Estimated by a model fitted to DFT

Formula  Method  Remark  Result
Th(100) (Fm-3m)/Nb3B4(001) (Immm) interface  ML-predicted r²SCAN+rVV10  -  work of interfacial separation 3.3 J/m^2
YbPd(110) (Pm-3m)/CaMg2Bi2(0001) (P-3m1) interface  ML-predicted r²SCAN+rVV10  this method failed a lab check: work of separation  work of interfacial separation 1.4 J/m^2
HfMo2(100) (Fd-3m)/BaNb4O6(100) (P4/mmm) interface  ML-predicted r²SCAN+rVV10  -  work of interfacial separation 3.5 J/m^2
P63/mmc Tm(0001) on P4/mmm MnIr(112)  ML-predicted r²SCAN+rVV10  -  work of interfacial separation 3.9 J/m^2
TiRu(110) (Pm-3m)/MgB7(011) (Imma) interface  ML-predicted r²SCAN+rVV10  this method failed a lab check: work of separation  work of interfacial separation 4.7 J/m^2
SiTe2(01-11) (P-3m1)/Nb(110) (Im-3m) interface  ML-predicted r²SCAN+rVV10  -  work of interfacial separation 2.9 J/m^2
P-6m2 MoC(10-11) on I4/mmm TiGa3(001)  ML-predicted r²SCAN+rVV10  -  work of interfacial separation 4.1 J/m^2
RuO2(100) (P42/mnm)/SnTe(100) (Fm-3m) interface  ML-predicted r²SCAN+rVV10  this method failed a lab check: work of separation  work of interfacial separation 1.2 J/m^2
Ta2Si(101) (I4/mcm)/TiAl3(101) (I4/mmm) interface  ML-predicted r²SCAN+rVV10  -  work of interfacial separation 3.8 J/m^2
P-31m Ta2N(0001) on Pnnm PtGe2(101)  ML-predicted r²SCAN+rVV10  -  work of interfacial separation 4 J/m^2
Pm-3m BaMoO3(100) on P21/c As2S3(010)  ML-predicted r²SCAN+rVV10  this method failed a lab check: work of separation  work of interfacial separation 0.8 J/m^2
Ca(111) (Fm-3m)/Y2Si2O7(110) (C2/m) interface  ML-predicted r²SCAN+rVV10  this method failed a lab check: work of separation  work of interfacial separation 1.1 J/m^2
Cu(100) (Fm-3m)/SrY2O4(001) (Pnma) interface  ML-predicted r²SCAN+rVV10  this method failed a lab check: work of separation  work of interfacial separation 1.3 J/m^2
R-3c LaAlO3(11-20) on Pm-3m CsBr(110)  ML-predicted r²SCAN+rVV10  -  work of interfacial separation 0.5 J/m^2
Mo3Ge(100) (Pm-3n)/Mo2GaC(0001) (P63/mmc) interface  ML-predicted r²SCAN+rVV10  -  work of interfacial separation 4.7 J/m^2
Sr(001) deposited on LaScO3(001) (orthorhombic perovskite structure)  ML-predicted r²SCAN+rVV10  this method failed a lab check: a work of adhesion's change between two substrates  work of separation (WoS) 0.8 J/m^2
Sc(0001) on K-ended KMgF3(001) (cubic perovskite structure)  ML-predicted r²SCAN+rVV10  this method failed a lab check: a work of adhesion's change between two substrates  work of separation (WoS) 0.6 J/m^2
TaO2(100) (P42/mnm)/Si(111) (Fd-3m) interface  ML-predicted r²SCAN+rVV10  this method failed a lab check: work of separation  work of interfacial separation 1.5 J/m^2
TbZn(100) (Pm-3m)/Al(100) (Fm-3m) interface  ML-predicted r²SCAN+rVV10  -  work of interfacial separation 2.5 J/m^2
Fe(110) (Im-3m)/Ti3AlC(100) (Pm-3m) interface  ML-predicted r²SCAN+rVV10  -  work of interfacial separation 4.4 J/m^2
MoSi2(110) (I4/mmm)/HfN(100) (Fm-3m) interface  ML-predicted r²SCAN+rVV10  -  work of interfacial separation 2.6 J/m^2
I41/amd Mo2N(001) on Pnma GaO2H(100)  ML-predicted r²SCAN+rVV10  this method failed a lab check: work of separation  work of interfacial separation 1.3 J/m^2
Fm-3m TiN(100) on Pbcn W2C(101)  ML-predicted r²SCAN+rVV10  -  work of interfacial separation 3.3 J/m^2
MoO2(001) (P42/mnm)/RuAl(100) (Pm-3m) interface  ML-predicted r²SCAN+rVV10  -  work of interfacial separation 3.4 J/m^2
Hf(0001) (P63/mmc)/Sr3P2O8(0001) (R-3m) interface  ML-predicted r²SCAN+rVV10  this method failed a lab check: work of separation  work of interfacial separation 0.9 J/m^2
Ag(111) deposited on Ta-terminated Ta2AlC(0001) (211 MAX structure)  ML-predicted r²SCAN+rVV10  this method has passed no lab check, and failed one on pairs that react  work of separation (WoS) 3.1 J/m^2
Pm-3m TiRe(111) on Pm-3m VTc(110)  ML-predicted r²SCAN+rVV10  -  work of interfacial separation 5.2 J/m^2
Ga(001) (Cmce)/Ge(110) (Fd-3m) interface  ML-predicted r²SCAN+rVV10  this method failed a lab check: work of separation  work of interfacial separation 1.5 J/m^2
I-4 Ni3P(100) on Fm-3m CaTe(100)  ML-predicted r²SCAN+rVV10  this method failed a lab check: work of separation  work of interfacial separation 1.5 J/m^2
MoSi2(101) (I4/mmm)/Cr3C2(101) (Pnma) interface  ML-predicted r²SCAN+rVV10  -  work of interfacial separation 4 J/m^2